Machine-learning estimates, not calculations

At the ML-estimated HSE06 hybrid DFT level, Mo on Ga's site next to Y on Ga's site in beta-Ga2O3 (C2/m) shows a binding energy of the complex (positive = bound) for Mo(Ga)⁺¹ + Y(Ga)⁰ ⇌ (Mo(Ga)–Y(Ga))⁺¹ of 0.06 eV. According to ML-HSE06 hybrid DFT, S on Si's site next to interstitial N in 3C-SiC (F-43m) has a binding energy of the complex (positive = bound) for Fermi level in the middle of the gap of 1.59 eV.